amorphous Na56N44 (ρ = 2.943 g/cm³) by ML-r2SCAN+rVV10 (remark: a learned potential made the glass) -> formation energy -0.21 eV/atom
amorphous Te66La17Pb12Al5 oxide by ML-r2SCAN+rVV10 (remark: a learned potential made the glass) -> formation energy -1.67 eV/atom
amorphous 27.4Nb2O5-40.8TiO2-17.8SiO2-14WO3 (mol%) by ML-r2SCAN+rVV10 (remark: a learned potential made the glass) -> formation energy -2.89 eV/atom
amorphous Zr63Al27Si10 oxide by ML-r2SCAN+rVV10 (remark: a learned potential made the glass) -> formation energy -3.48 eV/atom
amorphous 32.5Al2O3-26.2Ta2O5-41.3HfO2 (mol%) by ML-r2SCAN+rVV10 (remark: a learned potential made the glass) -> formation energy -3.28 eV/atom
amorphous Zr66Si25La6Hf3 oxide by ML-r2SCAN+rVV10 (remark: a learned potential made the glass) -> formation energy -3.50 eV/atom
amorphous 84.4SrO-15.6B2O3 (mol%) by ML-r2SCAN+rVV10 (remark: a learned potential made the glass) -> formation energy -3.01 eV/atom
amorphous Ge12Si60S28 by ML-r2SCAN+rVV10 (remark: a learned potential made the glass) -> formation energy -0.11 eV/atom
amorphous As27Se68Te5 by ML-r2SCAN+rVV10 (remark: a learned potential made the glass) -> formation energy 0.02 eV/atom
amorphous As31Sb8Hf5Se56 by ML-r2SCAN+rVV10 (remark: a learned potential made the glass) -> formation energy -0.18 eV/atom
amorphous Y39B29Al18Si14 oxynitride with 50% N by ML-r2SCAN+rVV10 (remark: a learned potential made the glass) -> formation energy -2.32 eV/atom
amorphous C65As16H19 (ρ = 2.175 g/cm³) by ML-r2SCAN+rVV10 (remark: a learned potential made the glass) -> formation energy 0.36 eV/atom
amorphous Fe72P20S8 by ML-r²SCAN (remark: a learned potential made the glass) -> formation energy -0.17 eV/atom
amorphous Na67H16C11N6 (ρ = 2.484 g/cm³) by ML-r2SCAN+rVV10 (remark: a learned potential made the glass) -> formation energy -0.13 eV/atom
amorphous Si66H16B10O8 (ρ = 2.380 g/cm³) by ML-r2SCAN+rVV10 (remark: a learned potential made the glass) -> formation energy -0.07 eV/atom
amorphous V67Te7Se26 by ML-r2SCAN+rVV10 (remark: a learned potential made the glass) -> formation energy -0.33 eV/atom
non-crystalline AlZrHfLaON (27.4 at.% Al, 8.7 at.% Zr, 5.2 at.% Hf, 2.2 at.% La, 25.5 at.% O and 31.1 at.% N) by ML-r2SCAN+rVV10 (remark: a learned potential made the glass) -> formation energy -2.29 eV/atom
amorphous 71.5SiO2-16.4B2O3-4.8La2O3-7.3ZnO (mol%) by ML-r2SCAN+rVV10 (remark: a learned potential made the glass) -> formation energy -2.86 eV/atom
amorphous 69.3HfO2-30.7P2O5 (mol%) by ML-r2SCAN+rVV10 (remark: a learned potential made the glass) -> formation energy -3.11 eV/atom
amorphous Ta89O11 (ρ = 2.329 g/cm³) by ML-r2SCAN+rVV10 (remark: a learned potential made the glass) -> formation energy -0.09 eV/atom
amorphous Ga0.78Hf0.22O0.675N0.623 by ML-r2SCAN+rVV10 (remark: a learned potential made the glass) -> formation energy -1.63 eV/atom
amorphous 55Na2O-45Al2O3 (mol%) by ML-r2SCAN+rVV10 (remark: a learned potential made the glass) -> formation energy -2.66 eV/atom
non-crystalline MgHfON (24.5 at.% Mg, 18.5 at.% Hf, 47.9 at.% O and 9.1 at.% N) by ML-r2SCAN+rVV10 (remark: a learned potential made the glass) -> formation energy -2.98 eV/atom
amorphous B56W44 by ML-r²SCAN (remark: a learned potential made the glass) -> formation energy 0.02 eV/atom